Estimates, from a fitted model

Columns: ML-estimated highest phonon frequency [cm⁻¹]; ML-estimated Debye temperature [K]; ML-estimated coefficient of thermal conductivity [W/m·K]; ML-estimated formation energy [eV/atom]
Li4MgP2 is 440 549 4.13 -0.81
BaAl2SiH4 is 1500 393 4.03 -0.35
SrZrF6 (strontium hexafluorozirconate) is 610 298 2.17 -4.09
Ni0.8Cu0.2O is 530 516 12.2 -1.17
Zr3TlSi is 360 315 11.3 -0.62
K2Cu2SO5 is 1100 267 1.14 -1.55
NaHoW2O8 is 920 329 2.68 -2.69
Ag2Ni(WO4)2 is 900 264 1.25 -1.63
NdPb6NO10 is 990 187 0.90 -1.39
Li2AgAs is 340 300 2.29 -0.54
Na4CdP2 is 340 272 2.09 -0.44
K2Sn3 is 190 170 1.15 -0.27
LiICl6 is 380 172 0.76 -0.71
Cr2O4Pb is 660 345 3.38 -2.00
Br3Ca3P is 250 280 2.10 -2.07
Hg(NH3)2Br2 is 2500 186 1.00 -0.45
TmPtSi is 340 280 17.0 -1.22
Ge4MnTi2 is 330 415 6.4 -0.46
Hf(SO4)2 is 1300 439 3.65 -2.14
PbS2 (lead(IV) sulfide) is 470 206 1.46 -0.36
I2O7 is 910 275 5.6 -0.14
KZnCl3 is 320 200 0.89 -1.82
MgCu2Si2O7 is 1000 546 4.31 -2.39
Rb2Ca2O3 is 460 316 2.00 -2.37